Approximate values from a learned model for real and hypothetical materials (not first-principles results).

Formula, Space group, Functional, Optical reflectivity R at 450 nm [%]
TiRu3Cr8, "R3m, no. 160", ML-r2SCAN, 64.5
LaCu4Te2, "P42/mnm, no. 136", ML-r2SCAN, 44.2